Compound	Space group	Method	Remark	Result
ScCu$_2$Ga/InGaP$_2$(110) stack	-	ML-DFT-r2SCAN	-	interface energy E$_{int}$ -0.11 J m-2
Ti$_2$Sc$_2$RhPtZn$_2$	#160	ML-DFT-r2SCAN	-	estimated VBM–CBM gap 0.00 eV
a-As$_{13}$Se$_{71}$Si$_{16}$	-	ML-r2SCAN+rVV10	a learned potential made the glass	energy of formation from the elements -0.19 eV/atom
AlGaSb (43.75% Al)/AlGaSb (12.5% Al) heterojunction on a (001) GaSb substrate	-	ML-HSE06 + SOC	this method failed a lab check	conduction band lineup (second layer measured from the first layer) -0.28 eV